# Surrogate-model predictions for materials that may not exist (not simulated directly)

Task: estimate the ML-r²SCAN+rVV10 with HSE06 band edges result for ML molybdenum disulfide in contact with copper(111) (remark: this method failed a lab check).
Answer: ΦBn 0.5 eV